Estimates for ideal, clean interfaces

With ML-predicted r2SCAN+rVV10, we obtain for LaNi₂(100) on top of Mo₃Ge(100) a separation work of 3.89 J m⁻².
Calculations on LiPd(0001) on top of SrCaGe(001) with ML-predicted r2SCAN+rVV10 (remark: this method failed a lab check: work of separation) yield a separation work of 1.95 J m⁻².
Calculations on the LaOCl(001) (matlockite structure)/Cu(111) interface with ML-predicted r2SCAN+rVV10 (remark: this method failed a lab check: a work of adhesion's change between two substrates) yield an ideal work of separation (W_sep) of 0.5 J m⁻².
With ML-predicted r2SCAN+rVV10, we obtain for I41/amd ScPO4(110) on Pa-3 ZnSe2(100) a separation work of 0.26 J m⁻².
With ML-predicted r2SCAN+rVV10, we obtain for Au(100) on top of LaPd₃(100) a separation work of 3.4 J m⁻².
Calculations on ZrGe₂(010) on top of Ba₃GeO(010) with ML-predicted r2SCAN+rVV10 (remark: this method failed a lab check: work of separation) yield a separation work of 1.2 J m⁻².
With ML-predicted r2SCAN+rVV10, we obtain for Na(110) on top of BaZnO₂(01-12) (remark: this method failed a lab check: work of separation) a separation work of 0.76 J m⁻².
With ML-predicted r2SCAN+rVV10, we obtain for Tb(0001) on top of YZn(110) a separation work of 2.28 J m⁻².
Calculations on Fm-3m Fe3Al(100) on Pnma LaYO3(001) with ML-predicted r2SCAN+rVV10 (remark: this method failed a lab check: work of separation) yield a separation work of 1.64 J m⁻².
Calculations on Ti(0001) on top of Co₂FeAl(110) with ML-predicted r2SCAN+rVV10 yield a separation work of 4.88 J m⁻².
Calculations on Pd(100) on top of Nd₂O₃(01-11) with ML-predicted r2SCAN+rVV10 (remark: this method failed a lab check: work of separation) yield a separation work of 1.61 J m⁻².
With ML-predicted r2SCAN+rVV10, we obtain for BaTiF₆(10-10) on top of BaNiF₆(10-10) a separation work of 0.73 J m⁻².
Calculations on Sr(0001) on top of LuRh₂(110) with ML-predicted r2SCAN+rVV10 yield a separation work of 2.58 J m⁻².
Calculations on WSi₂(110) on top of SrHg(100) with ML-predicted r2SCAN+rVV10 yield a separation work of 2.09 J m⁻².
With ML-predicted r2SCAN+rVV10, we obtain for Ba₂ZnN₂(110) on top of Sr₃BiN(110) a separation work of 0.72 J m⁻².
With ML-predicted r2SCAN+rVV10, we obtain for Cu(111) on top of VIr₃(110) a separation work of 3.99 J m⁻².